At the ML-r²SCAN+rVV10 level, cubic Sr3SnSe4 (Pm-3m) shows a bulk modulus of 48 GPa. According to ML-r2SCAN, rhombohedral NdY2Ni9 (R-3m) has a bulk modulus of 140 GPa. At the ML-r2SCAN level, tetragonal Ca2Pt3SbGe4 (P-4m2) shows a bulk modulus of 102 GPa. According to ML-r²SCAN+rVV10, tetragonal Si2SnGeS6 (I4mm) has a bulk modulus of 23 GPa. According to ML-r2SCAN, hexagonal CaAgTi (P-6m2) has a bulk modulus of 53 GPa. At the ML-r2SCAN level, tetragonal BaAgGa3 (I4mm) shows a bulk modulus of 54 GPa. At the ML-r2SCAN level, trigonal Sr6N3H2Br (P-3m1) shows a bulk modulus of 48 GPa. According to ML-r2SCAN, tetragonal FeEu4O5 (I4/m) has a bulk modulus of 114 GPa.